compound	symmetry	functional	result
CdK₂S₄Zn₂	P4̄2m, No. 111	ML-r2SCAN shifted to the HSE06 gap	direct absorption onset at α = 1 μm⁻¹ 3.09 eV
Mo₇Ni₃V₁₄	C222₁, No. 20	ML-r2SCAN	optical absorption per unit volume of a small spherical particle in water between 400 and 700 nm 9.9 μm²/μm³
ClPrS	P4/nmm, No. 129	ML-r2SCAN+rVV10 and r2SCAN	integrated IR intensity (strongest peak) 643 km/mol
CoMn₂N₂	I4/mmm, No. 139	ML-r2SCAN	ρ × λ (best axis) 15.4 ×10⁻¹⁶ Ω m²